Estimates for ideal, clean interfaces

CuAu(101) bonded to ceria(110) by surrogate r2SCAN+rVV10 (remark: this method failed a lab check: a work of adhesion's change between two substrates) -> work of interfacial separation per unit area 1 J/m2
cubic platinum(111) deposited on hexagonal Ti2AlC(0001) by surrogate r2SCAN+rVV10 -> interface separation energy 6.14 J/m2